Task: estimate the ML-DFT-r2SCAN result for V2Zn3Fe2O17 [P3m1].
Answer: r2SCAN-calculated ε_inf 4.85